Machine-learning estimates, not calculations

With ML-predicted HSE06 hybrid DFT, we obtain for a complex of beryllium incorporated on the silicon sublattice and an interstitial vanadium atom in 4H-silicon carbide a complex binding energy for Be(Si)′′ + vanadium(i)^{•} ⇌ (Be(Si)-vanadium(i))′ (energy released on pairing) of 2.42 eV.